| Compound | Symmetry | System | Theory | Result |
|---|---|---|---|---|
| KNiCrF$_6$ | P$\bar{3}$1c | - | ML-r2SCAN+U | magnetization 0.264 T |
| BaGa$_2$Se$_4$ | P2$_1$/c | - | ML-r2SCAN with spin–orbit coupling | valence-band spin-splitting constant 0.0000 eV Å |
| half-Heusler GdPtSb | - | - | ML-r²SCAN | average phonon frequency 112 cm-1 |
| HgZnTe (Hg fraction 0.4375)–HgZnTe (Hg fraction 0.5) heterointerface, coherently strained to (001)-oriented MgSe$_{0.375}$Te$_{0.625}$ | - | - | ML-HSE06 with spin–orbit coupling | estimated E$_g$(Hg$_{0.4375}$Zn$_{0.5625}$Te) 0.83 eV |
| MgAlF$_5$ | C222$_1$ | (001) facet, from the bulk band edges | ML-r²SCAN | electron affinity (EA) 2.52 eV |
| BaYCuCoO$_5$ | P4mm | - | ML-PBEsol+U | C$_{66}$ 115.9 GPa |
| Ga2CuB4O10 | P21/c, monoclinic | 300 K | ML-r²SCAN | thermal diffusivity due to phonons 3.29 mm²/s |
| MgTiO$_3$ (01$\bar{1}$2) (R$\bar{3}$)/GaF$_3$ (01$\bar{1}$2) (R$\bar{3}$c) | - | - | ML-r2SCAN+rVV10 with HSE06 band edges | CBO (MgTiO$_3$ relative to GaF$_3$) 0.12 eV |
| Mn$_3$Cr$_8$SnS$_{16}$ | R3m | 300 K | ML-r²SCAN | τ$_{median}$ of heat-conducting phonons 28.1 ps |
| RbTbS$_2$ (0001) (R$\bar{3}$m)/BaSiF$_6$ (11$\bar{2}$0) (R$\bar{3}$m) interface | - | - | ML-r2SCAN+rVV10 | interface dipole (ID) -0.62 eV |
| Ca$_5$Cr$_3$O$_{12}$Br | P6$_3$ | - | ML-r2SCAN+U | phonon cut-off frequency ν$_{max}$ 906 cm-1 |
| MgCo3Sn2 | P4/mmm | - | ML-r²SCAN | reflectivity (550 nm) 47.3 % |
| SrSnIrO$_6$ | P$\bar{3}$1c | - | ML-r2SCAN and HSE06 | sub-bandgap reflectance 0.142 |
| Ca$_3$Y$_2$Sc$_3$ZnCu$_6$ | R3m | - | ML-r²SCAN | average interband ε₂ between 800 and 2500 nm 38.3 |
| Ca2RhMn | Amm2 | - | ML-r²SCAN | Im(ε) at 633 nm 14.3 |
| KYGeS4 | P2_1 | - | ML-r2SCAN+rVV10 and HSE06 | maximum longitudinal piezoelectric modulus e 0.27 C/m² |
| SrAu2Cl8 | Pnnm | - | ML-r²SCAN | cell volume per atom 28.6 Å3/atom |
| Hf$_8$Zr$_{16}$Sc$_7$Bi$_{16}$Ru | P31m | - | ML-r²SCAN | mean-field critical temperature 44 K |
| Zn$_2$MnS$_3$ | Cc | - | ML-r2SCAN+U | C$_{13}$ 50 GPa |
| Pt6MgNiB2 | P6/mmm | - | ML-r²SCAN | Im(ε) at 633 nm 19.7 |
| CaMg$_2$Cu$_2$Ge$_2$ | R$\bar{3}$m | - | ML-r²SCAN | interband contribution to ε$_2$ at 2 eV 15.2 |
| NaCuRe$_2$O$_8$ | C2/m | - | ML-r2SCAN with spin–orbit coupling | spin-splitting strength α in the conduction band 0.0000 eV Å |
| BaPdSnS$_4$ | I4/mcm | (101) facet | ML-r2SCAN+rVV10 | energy of occupied surface states above the valence band maximum 0.234 eV |
| NaCaPaS$_4$ | Imma | 300 K | ML-r2SCAN+rVV10 | thermal diffusivity due to phonons 2.95 mm²/s |